interface between crystalline Mo3ScC4 and a-ZrO2; ML-r²SCAN (remark: a learned potential made the glass); unrelaxed work of separation: 2.6 J/m²
interface between IrTc and a-HfSiO4, with 7 O/nm² at the interface; ML-r²SCAN (remark: a learned potential made the glass); unrelaxed work of separation: 1.2 J/m²
In3Re on amorphous SiO2; ML-r²SCAN (remark: a learned potential made the glass); unrelaxed work of separation: 0.1 J/m²
interface between crystalline AgZrN2 and a-HfO2; ML-r²SCAN (remark: a learned potential made the glass); unrelaxed work of separation: 2.1 J/m²
interface between largely disordered Lu3Nb and a-ZrO2, with 2 O/nm² at the interface; ML-r²SCAN (remark: a learned potential made the glass); unrelaxed work of separation: 5.2 J/m²
interface between crystalline Zr3AlN4 and a-Al2O3; ML-r²SCAN (remark: a learned potential made the glass); unrelaxed work of separation: 1.9 J/m²
interface between crystalline Mo3ZrN4 and a-Al2O3; ML-r²SCAN (remark: a learned potential made the glass); unrelaxed work of separation: 1.6 J/m²
interface between crystalline Mo3IrN4 and a-HfO2; ML-r²SCAN (remark: a learned potential made the glass); unrelaxed work of separation: 2.3 J/m²
interface between largely disordered IrLu and a-Al2O3, with 4.5 O/nm² at the interface; ML-r²SCAN (remark: a learned potential made the glass); unrelaxed work of separation: 3.9 J/m²
interface between BeMo and a-ZrO2; ML-r²SCAN (remark: a learned potential made the glass); unrelaxed work of separation: 3.0 J/m²
SbY on amorphous HfO2; ML-r²SCAN (remark: a learned potential made the glass); unrelaxed work of separation: 2.0 J/m²
interface between Mo3Lu and a-SiO2; ML-r²SCAN (remark: a learned potential made the glass); unrelaxed work of separation: 2.4 J/m²
interface between Mn3Pt and a-ZrO2, with 2 O/nm² at the interface; ML-r²SCAN (remark: a learned potential made the glass); unrelaxed work of separation: 2.8 J/m²
interface between crystalline VC and a-Al2O3; ML-r²SCAN (remark: a learned potential made the glass); unrelaxed work of separation: 0.8 J/m²
interface between NiRh and a-SiO2; ML-r²SCAN (remark: a learned potential made the glass); unrelaxed work of separation: 0.7 J/m²
interface between crystalline W3Nb and a-SiO2; ML-r²SCAN (remark: a learned potential made the glass); unrelaxed work of separation: 2.1 J/m²
interface between crystalline ScN and a-Al2O3, with 4.5 O/nm² at the interface; ML-r²SCAN (remark: a learned potential made the glass); unrelaxed work of separation: 3.8 J/m²
interface between Cd3Sr and a-HfO2; ML-r²SCAN (remark: a learned potential made the glass); unrelaxed work of separation: 1.8 J/m²
interface between Cr3Ir and a-ZrO2; ML-r²SCAN (remark: a learned potential made the glass); unrelaxed work of separation: 3.1 J/m²
interface between Sb3Ag and a-HfO2; ML-r²SCAN (remark: a learned potential made the glass); unrelaxed work of separation: 0.3 J/m²
interface between crystalline ZrC and a-HfSiO4; ML-r²SCAN (remark: a learned potential made the glass); unrelaxed work of separation: 1.3 J/m²
interface between AgY and a-Al2O3; ML-r²SCAN (remark: a learned potential made the glass); unrelaxed work of separation: 3.0 J/m²
interface between AuCr and a-HfO2, with 4.5 O/nm² at the interface; ML-r²SCAN (remark: a learned potential made the glass); unrelaxed work of separation: 2.8 J/m²
interface between Y3Au and a-Al2O3, with 2 O/nm² at the interface; ML-r²SCAN (remark: a learned potential made the glass); unrelaxed work of separation: 3.7 J/m²